Machine-learning estimates, not calculations

1. 4H-SiC (P63mc), N on C's site next to interstitial Fe: estimated HSE06 binding energy E$_{b}$ (N$_{\mathrm{C}}^{•}$ + Fe$_{\mathrm{i}}^{×}$ + e⁻ -> (N$_{\mathrm{C}}$-Fe$_{\mathrm{i}}$)$^{×}$, energy released on pairing) 0.32 eV
2. monoclinic ZrO$_{2}$, complex formed by an interstitial vanadium atom and a substitutional Nb impurity at the Zr site: ML-estimated HSE06 binding energy E$_{b}$ (Nb$_{\mathrm{Zr}}^{×}$ + vanadium$_{\mathrm{i}}^{•}$ -> (Nb$_{\mathrm{Zr}}$-vanadium$_{\mathrm{i}}$)$^{•}$, energy released on pairing) 0.47 eV
3. monoclinic HfO2 (P21/c), C on Hf's site next to In on Hf's site: ML-estimated HSE06 binding energy E$_{b}$ (C$_{\mathrm{Hf}}$′′′′ + In$_{\mathrm{Hf}}$′ -> (C$_{\mathrm{Hf}}$-In$_{\mathrm{Hf}}$)′′′′′, energy released on pairing) -0.42 eV